Machine-learning estimates for real and hypothetical materials (not simulated directly):

Compound	Space group	Case	Theory	Remark	Result
Ca4Ta2O9	P21/c	Sm on Ca's site	ML-r2SCAN with HSE06 band edges	further charges may be stable; 4f levels left out	(+/0) defect level above the top of the valence band 5.11 eV
CoSi2(110)/1L-MoTe2	-	-	ML-r2SCAN+rVV10 with HSE06 band edges	this method failed a lab check	Schottky barrier height for electrons 0.57 eV
intermetallic Mg2AgIn	P4/mmm	-	ML-r2SCAN	-	intraband plasma frequency 8.08 eV
Sr6N3I2Cl	P-3m1	-	ML-r2SCAN+rVV10	-	estimated bandgap energy 2.25 eV
intermetallic InCu3	Cmce	-	ML-r2SCAN	-	estimated bandgap energy 0.00 eV
Ga0.9La0.1O1.09N0.27/1L-MoS2 heterojunction	-	-	ML-r2SCAN with hybrid band edges	a learned potential made the glass; this method failed a lab check	CBO (insulator relative to the semiconductor) 0.77 eV
yttrium rhodium sulfide (Y5RhS4)	I4/mmm	-	ML-r2SCAN	-	incompressibility 92 GPa
palladium indium phosphide (Pd3In2P)	Cmcm	(061) face	ML-PBEsol	-	surface formation energy 1.10 J/m²
Sc2Ti2C3	C2/m	-	ML-r2SCAN	-	incompressibility 155 GPa
HgSiS3	Pnma	(101) surface, from the bulk band edges	ML-HSE06	-	E_vac − E_VBM 6.71 eV
Sr0.5Pb0.5ZrO3/PbZrO3 heterojunction on LaYO3(001)	-	-	an ML model of a dielectric-dependent hybrid with spin–orbit coupling	this method failed a lab check	E_v(first layer) - E_v(second layer) -0.01 eV
C17H11ClCd2	P21	-	ML-r2SCAN+rVV10	-	CBM effective mass 3.2 mₑ